Surrogate-model predictions

Q: What does surrogate r²SCAN+rVV10 give for the Ir(111)/MoC(10−11) (tungsten carbide structure) interface (remark: this method has passed no lab check, and failed one on pairs that react)?
A: The work of separation is 4.48 J/m².

Task: estimate the surrogate r²SCAN+rVV10 result for Cmcm CaAg(010) on P63/mmc Mg(0001).
Answer: work of separation 1.08 J/m²

Task: estimate the surrogate r²SCAN+rVV10 result for hexagonal YSi2(10-10) with a monoclinic Ni5Ge3(100) overlayer.
Answer: work of separation 3.43 J/m²

Task: estimate the surrogate r²SCAN+rVV10 result for Cu3Au-type NbIr3(110) with a monoclinic Ti8Se3(001) overlayer.
Answer: work of separation 4.84 J/m²